ML-r2SCAN with HSE06 band edges predicts that Nb$_{3}$Pb on top of O-terminated diamond (110) (remark: this method failed a lab check) has an n-type Schottky barrier height of 3.7 eV.
ML-DFT-r2SCAN predicts that SrCa$_{2}$YS$_{4}$ in P2/m, no. 10 has an estimated band-gap energy of 0.0 eV.
ML-DFT-r2SCAN gives crystalline IrW on amorphous Al2O3 with 7 O/nm² between them (remark: a learned potential made the glass) a work of adhesion W$_{ad}$ for rigid separation of 1.7 J/m².
ML-r2SCAN with HSE06's shift predicts that amorphous Al36B34Si30 oxynitride with 5% N (remark: a learned potential made the glass; this method failed a lab check) has an estimated optical band gap (Tauc) of 6.5 eV.